According to ML-DFT-r2SCAN, the neutral N vacancy in TaAl₂Mo₈S₂N₅ [P1̄] (N-rich growth conditions) has a formation energy of 1.41 eV. At the ML-r²SCAN+rVV10 with HSE06 band edges level, BaAu₂P₄ (001) (Fddd) grown on AlSb (110) (F4̄3m) shows a valence offset (film less substrate) of -0.07 eV. At the ML-r²SCAN with HSE06 band edges level, TaNi3 on InGaP2(001) (remark: this method failed a lab check) shows an electron barrier of 0.84 eV. At the ML-r²SCAN+rVV10 level, SnW₂O₈ [P3̄m1] shows a static dielectric constant of 6.8. According to ML-r²SCAN+rVV10, Zn and Hg on each other's sites in Hg3ZnTe4 [P-43m] (charge: 0) has an energy to exchange two nearby atoms of 0.01 eV. At the ML-DFT-r2SCAN level, Hf2Ni on CdTe(001) shows an interface energy of 0.27 J/m². At the ML-r²SCAN+U level, Ba₃₉LaCu₁₅CdO₆₄ [P1] shows a formation energy of -2.26 eV per atom. According to ML-DFT-r2SCAN, Al₂In₃Sn₃Sb₂Pd₂₀ [Amm2] has a shear modulus of 43.2 GPa. According to ML-DFT-r2SCAN, a (110) slab of FeN [Pm3̄m] has an adsorption energy of N by r2SCAN of 1.12 eV. At the ML-r²SCAN+rVV10 level, Pm-3m KZnF3(100) on P63mc CdSe(10-10) (remark: this method failed a lab check) shows a work of separation of 0.60 J/m². At the ML-r²SCAN+rVV10 with HSE06 band edges level, La (111) on a rutile-structured MgF₂ (101) substrate shows an electron barrier of 1.94 eV. At the ML-DFT-r2SCAN level, a (101) slab of TiGa₇ [P4/mmm] shows a surface energy of 0.67 J/m². At the ML-DFT-r2SCAN level, the (010) surface of Ag2MgGeSe3S [Pc] shows an ionization potential of 5.86 eV. According to ML-r²SCAN+rVV10 with HSE06 band edges, WS₂ (0001) (P6₃/mmc) grown on CsAu (100) (Pm3̄m) has a valence offset (film less substrate) of -0.64 eV. At the ML-DFT-r2SCAN level, the (0001) surface of Ag5S3 [P63/mmc] shows an adsorption energy of H by r2SCAN of -0.10 eV. According to ML-r²SCAN+rVV10, PdSb₂ (100) (Pa3̄) grown on W (110) (Im3̄m) (remark: this method failed a lab check) has a work of separation of 2.79 J/m². At the ML-r²SCAN+rVV10 level, K2CeAg2Se4 [C2/m] shows a mean electron effective mass of 29 electron masses. At the ML-DFT-r2SCAN level, Ag3Sn on Si(110) shows an interface energy of 0.84 J/m². At the ML-DFT-r2SCAN level, Pt₅SeS₄ [P4₂/m] shows a hole mass of 0.92 m_e. At the ML-DFT-HSE06 level, Ca vacancy in CaBaSn2Se4 [P2/m] (remark: further charges may be stable) shows a transition level above valence band (0/-1) of 0.03 eV. According to ML-DFT-HSE06, SnTa3S6 [P6322] has an estimated band gap of 0.00 eV. According to ML-DFT-HSE06, the (100) surface of HgAsP [P41212] (from the bulk band edges) has an ionization potential of 5.06 eV. At the ML-DFT-r2SCAN level, K₃Zn₄Ga₄(NO)F₂₄·H₂O [P1] shows a formation energy of -2.53 eV per atom. At the ML-DFT-r2SCAN level, Ba₂ZrTi [P4/mmm] shows a bulk modulus of 20.7 GPa. At the ML-DFT-r2SCAN level, Sr₃ZrSe₅ [Pmma] shows a hole mass of 0.71 m_e. According to ML-DFT-r2SCAN, HfN on CdS(000-1) has an interface energy of 0.16 J/m². At the ML-DFT-r2SCAN level, a (101̄3) slab of La₂Ag₆Zn [P3̄m1] shows a work function of 3.50 eV. According to ML-r²SCAN, from the Fermi surface, Mo₃Ge [Pm3̄n] has a mean plasma frequency of 5.86 eV. At the ML-DFT-r2SCAN level, a dilute Nb impurity in Bi [Fd3̄m] shows a heat of solution from its element of 2.65 eV. According to ML-DFT-r2SCAN, Fe6Ta4O19 [P-31m] (remark: without LO-TO splitting) has a highest zone-center phonon frequency of 894 cm⁻¹. At the ML-r²SCAN+rVV10 level, Pb(001) on Zr-ended SrZrO3(010) (orthorhombic perovskite structure) (remark: this method failed a lab check) shows a work of separation of 0.53 J/m². At the ML-r²SCAN with HSE06's shift level, Zr₆₆Sb₃₄ metallic glass (remark: a learned potential made the glass; this method failed a lab check) shows an estimated Tauc gap of 2.58 eV.